At the ML-r2SCAN meta-GGA level, PSr<sub>3</sub>Y in I4mm, no. 107 shows a density ρ of 3.0 g cm⁻³.

According to ML-r²SCAN and r²SCAN+rVV10, OTe in P212121 has a frequency of the highest polar LO mode of 661 cm^-1.

At the ML-r2SCAN meta-GGA level, Au<sub>7</sub>In<sub>7</sub>V<sub>14</sub>Y<sub>7</sub>Zr in Imm2, no. 44 shows an interband ε<sub>2</sub> at 1.5 eV of 26.

At the ML-r²SCAN shifted to the HSE06 gap level, AlGaO<sub>5</sub>Zn<sub>2</sub> in Ima2, no. 46 shows an estimated absorption onset relative to the band gap of 0.33 eV.

At the ML-r2SCAN meta-GGA level, SrCa2Zn3Ge3 in P63/mmc shows a total density of states (TDOS) at E<sub>F</sub> of 0.09 per eV per atom.

At the ML-r2SCAN meta-GGA level, Ga<sub>3</sub>Mg<sub>3</sub>NiPd<sub>2</sub> in P-62m, no. 189 shows a plasmonic quality factor −ε<sub>1</sub>/ε<sub>2</sub> at 633 nm of 0.9.

According to ML-r²SCAN+rVV10 shifted to the HSE06 gap, Na3Sr2Ca2InBr12 in P21/c has a n<sub>c</sub>(589 nm) of 1.9.

At the ML-r2SCAN meta-GGA level, Fe<sub>2</sub>Sc<sub>3</sub>Zn<sub>4</sub> in P-3m1, no. 164 shows a σ<sub>abs</sub>/V for a small spherical nanoparticle in water at λ = 700–1350 nm of 5.8 μm²/μm³.